SnAuLaTe3 (Cmcm) by ML-HSE06 → high-frequency dielectric constant ε∞ 14.8